According to ML-r2SCAN+rVV10, non-crystalline In–Si–Zn–O (23.9 at.% In, 8.4 at.% Si, 7.6 at.% Zn and 60.2 at.% O) (remark: a learned potential made the glass) has a Young modulus of 96 GPa.

At the ML-r2SCAN+rVV10 level, non-crystalline Ti–Ga–Si–O (19.9 at.% Ti, 9.8 at.% Ga, 5.2 at.% Si and 65 at.% O) (remark: a learned potential made the glass) shows a Young modulus of 105 GPa.